| crystal | symmetry | system | functional | remark | result |
|---|---|---|---|---|---|
| Ag₃Sc₃TiSe₈ | #15 | at 300 K | ML-r2SCAN+rVV10 | - | isotopically pure lattice thermal conductivity 0.74 W/(m·K) |
| MgMnTe₂ | #122 | - | ML-DFT (r2SCAN) | - | predicted band gap Eg 2.45 eV |
| Ca₂AgAl | #11 | - | ML-DFT (r2SCAN) | - | predicted band gap Eg 0.00 eV |
| Sc₃Hf₃Os₄Zn₂ | #123 | - | ML-DFT (r2SCAN) | - | intrinsic resistivity at 300 K 12.1 uOhm cm |
| LaRu₂/GaSb(110) interface | - | - | ML-r2SCAN with HSE06 band edges | this method failed a lab check | Schottky barrier to the conduction band 0.30 eV |
| V₃O₄F₂ | #31 | - | ML-PBEsol+U | - | static relative permittivity 22.2 |
| amorphous Sr78Ir22 oxynitride with 21% N | - | - | ML-r2SCAN+rVV10 | a learned potential made the glass | per-atom formation energy -2.25 eV/atom |
| CrWO₄F | #129 | (001) surface, from the bulk band edges | ML-r2SCAN+U | - | IP 7.28 eV |
| non-crystalline S₈₃Ga₁₇ | - | - | ML-r2SCAN+rVV10 | a learned potential made the glass | ρ 2.48 g/cm³ |
| NbLiZn₅ | #63 | - | ML-r2SCAN+rVV10 | - | formation enthalpy -0.11 eV/atom |
| junction between InGaAs (In fraction 0.5625) and InGaAs (In fraction 0.3125) on a (001) InAs substrate | - | - | ML-HSE06 with spin–orbit coupling | this method failed a lab check | valence band step from the second layer to the first layer -0.10 eV |
| LaPt3Si2 | C2/m | - | ML-DFT (r2SCAN) | - | unscreened plasma frequency 2.87 eV |
| NbGa₃Mo₅N₁₅O₅₆ | #6 | - | ML-r2SCAN+rVV10 | - | modulus of elasticity in shear 14.7 GPa |
| Sr₄YPd | #15 | - | ML-DFT (r2SCAN) | - | predicted band gap Eg 0.00 eV |
| monolayer MoSi₂N₄/PdBi₂ | - | - | ML-r2SCAN+rVV10 with HSE06 band edges | this method failed a lab check | Schottky barrier to the conduction band 0.16 eV |
| non-crystalline Te₄₄Ge₃₃P₂₃ | - | - | ML-r2SCAN+rVV10 | a learned potential made the glass | ρ 4.97 g/cm³ |